# Values estimated by a neural network (not simulated directly)

| Crystal | Space group | Method | Negative ratio of transverse to axial strain |
|---|---|---|---|
| Y<sub>4</sub>Mg<sub>2</sub>GaNiAg<sub>2</sub> | R-3m | ML-r2SCAN | 0.322 |
| RaZnSe<sub>2</sub> | C2 | ML-r2SCAN+rVV10 | 0.307 |
| Mg<sub>3</sub>IrGa<sub>3</sub>Ge<sub>2</sub> | P-62m | ML-r2SCAN | 0.342 |
| CaAg<sub>2</sub>MnV<sub>2</sub>O<sub>8</sub> | P-3 | ML-r2SCAN+U | 0.369 |
| Ba<sub>2</sub>ZnSe<sub>2</sub>F<sub>2</sub> | P-4m2 | ML-r2SCAN+rVV10 | 0.279 |
| Ta5V | Cmmm | ML-r2SCAN | 0.340 |
| Sc<sub>8</sub>Mn<sub>9</sub>Al<sub>4</sub>Co<sub>3</sub> | Pmmn | ML-r2SCAN | 0.216 |
| RbAcS<sub>2</sub>O<sub>8</sub> | C2/m | ML-r2SCAN+rVV10 | 0.297 |
| Cs<sub>9</sub>GdTe<sub>6</sub> | I4/m | ML-r2SCAN+rVV10 | 0.296 |
| RhSi3S6 | R-3 | ML-r2SCAN | 0.232 |
| Ti<sub>3</sub>Mo<sub>3</sub>Pd<sub>2</sub> | Pca2<sub>1</sub> | ML-r2SCAN | 0.323 |
| Ba3PrIn2 | #123 | ML-r2SCAN | 0.242 |
| VCoPd2Pt8 | C2/m | ML-r2SCAN | 0.331 |
| YbAu<sub>4</sub>Cu<sub>8</sub> | Cmmm | ML-r2SCAN | 0.367 |
| Zr<sub>2</sub>Ti<sub>2</sub>N<sub>3</sub> | C2/m | ML-r2SCAN | 0.257 |
| V10Ge6Ni | P-31m | ML-r2SCAN | 0.239 |
| Ca<sub>2</sub>MgNiB<sub>12</sub>H<sub>16</sub> | C2/c | ML-r2SCAN | 0.278 |
| Au2ZnAl | P4mm | ML-r2SCAN | 0.362 |
| Eu<sub>2</sub>Mn<sub>2</sub>Al<sub>5</sub>Sn<sub>3</sub>Sb<sub>3</sub> | Pmm2 | ML-r2SCAN+rVV10 | 0.238 |
| ScAlSe3 | R3m | ML-r2SCAN+rVV10 | 0.268 |
| SrIn2Te2Se2 | Cccm | ML-r2SCAN+rVV10 | 0.274 |
| MgCoPdRh | Pm | ML-r2SCAN | 0.327 |
| Pr<sub>2</sub>NiGe<sub>3</sub>AsRh<sub>3</sub> | P4mm | ML-r2SCAN | 0.301 |
| YAu<sub>6</sub>Ge<sub>2</sub> | P4/mmm | ML-r2SCAN | 0.434 |